{"formula": "trigonal Mo3YNaO8", "sg": "P3m1", "case": "at T = 300 K", "xc": "ML-r²SCAN+U", "isotopically pure lattice thermal conductivity [W/(m K)]": 6.2}
{"formula": "orthorhombic Al6Os", "sg": "Cmcm", "xc": "ML-DFT (r2SCAN)", "predicted band gap [eV]": 0.00}
{"formula": "P4mm PbTiO3(100) on a P4/nmm PbBrF(001) substrate", "xc": "ML-r²SCAN+rVV10 with HSE06 band edges", "valence offset (film less substrate) [eV]": 2.08}
{"formula": "trigonal calcium selenate (CaSeO4)", "sg": "P3_121", "xc": "ML-DFT (r2SCAN)", "electronic permittivity": 2.81}
{"formula": "trigonal Zn2LaYSi2", "sg": "P-3m1", "xc": "ML-DFT (r2SCAN)", "shear modulus [GPa]": 65}
{"formula": "InGaP2(001) contacted by Au2Bi", "xc": "ML-r²SCAN with HSE06 band edges", "remark": "this method failed a lab check", "electron barrier [eV]": 0.99}
{"formula": "BaCr on a HfO2 substrate", "xc": "ML-DFT (r2SCAN)", "remark": "a learned potential made the glass; this method failed a lab check", "effective work function [eV]": 3.29}
{"formula": "Ga4Sb3As", "sg": "I-42m", "case": "temperature: 300", "xc": "ML-DFT (r2SCAN)", "mean lattice thermal conductivity with one isotope of each element at 300 K by the Boltzmann equation in r2SCAN [W/(m K)]": 23.0}